{"formula": "Na4Ce3MnS8", "sg": "No. 166", "xc": "ML-r2SCAN", "predicted band gap [eV]": 0.00}
{"formula": "Rb3Ta6N11", "sg": "No. 213", "xc": "ML-r2SCAN", "remark": "without LO-TO splitting", "highest zone-center phonon frequency [cm⁻¹]": 987}
{"formula": "HfH2 on CdZnTe2(001)", "xc": "ML-r2SCAN with HSE06 band edges", "remark": "this method failed a lab check", "electron barrier [eV]": 0.48}
{"formula": "Hf2Pt2AlP", "sg": "No. 122", "xc": "ML-r2SCAN", "static dielectric constant": 21.5}
{"formula": "amorphous P50Zn33Si17 oxide", "xc": "ML-r2SCAN+rVV10", "remark": "a learned potential made the glass", "Young's modulus [GPa]": 55}
{"formula": "ordered Sr0.75Ca0.25S", "sg": "No. 65", "case": "temperature: 300 K", "xc": "ML-r2SCAN+rVV10", "isotopically pure lattice thermal conductivity [W/(m K)]": 9.1}
{"formula": "GdBiTe3(10-14) surface", "sg": "No. 166", "xc": "ML-r2SCAN+U+rVV10", "ionization potential [eV]": 5.24}
{"formula": "Ga9CoIr2Rh6(102) surface", "sg": "No. 123", "xc": "ML-r2SCAN", "work function [eV]": 4.81}
{"formula": "NaCu2Te2", "sg": "No. 11", "xc": "ML-r2SCAN", "predicted band gap [eV]": 0.00}
{"formula": "Ho2Ni2Ga", "sg": "No. 74", "xc": "ML-r2SCAN", "bulk modulus [GPa]": 101}
{"formula": "a-Si0.68Ge0.24Al0.08Ox", "xc": "ML-r2SCAN+rVV10", "remark": "a learned potential made the glass", "formation energy [eV/atom]": -2.67}
{"formula": "BiAl(BO3)2", "sg": "R-3", "xc": "ML-r2SCAN", "static dielectric constant": 17.5}
{"formula": "a-Hf29.1Lu5.1Al5.1O35.2N25.5", "xc": "ML-r2SCAN", "remark": "a learned potential made the glass", "static dielectric constant": 21.4}
{"formula": "NdPS", "sg": "Pnma", "case": "P vacancy", "xc": "ML-DD-RSH-CAM", "remark": "further charges may be stable; 4f levels left out", "transition level above valence band (0/-1) [eV]": 0.36}
{"formula": "Ti2N(210)/cubic TaN(100) interface", "xc": "ML-r2SCAN+rVV10", "remark": "this method failed a lab check", "work of separation [J/m²]": 3.89}
{"formula": "In6MoO12", "sg": "No. 148", "case": "In_Mo + Mo_In antisite pair, charge: 0", "xc": "ML-r2SCAN", "energy to exchange two nearby atoms [eV]": 1.06}